amorphous Si67Y26La7 oxide by an ML model of a learned potential -> density 3.31 g/cm³